A fitted model's guesses for materials that may not exist

With ML-HSEsol, we obtain for monoclinic RaIn4Se7 in No. 7 a high-frequency relative permittivity of 5.90.

Calculations on monoclinic Ba2ZrTiSi2O10 in No. 14 with ML-DFT-HSE06 yield a high-frequency relative permittivity of 3.45.

Calculations on rhombohedral Mg3Nb10Sn2O26 in No. 160 with ML-DFT-r2SCAN yield a high-frequency relative permittivity of 6.93.

With ML-r2SCAN+U and HSE06, we obtain for Sm2Mo2O7 in I41/a a high-frequency relative permittivity of 5.80.

With ML-DFT-r2SCAN, we obtain for K4Tl8Sc4SeS11 in Pm an optical dielectric constant calculated with r2SCAN of 6.25.

With ML-DFT-r2SCAN, we obtain for Rb2KCu3P2 in R-3m an optical dielectric constant calculated with r2SCAN of 6.23.

With ML-DFT-HSE06, we obtain for monoclinic Ca2As2O5 in No. 14 a high-frequency relative permittivity of 3.44.

With ML-r2SCANh, we obtain for Ac2Si2S7 in P-4m2 a high-frequency relative permittivity of 4.88.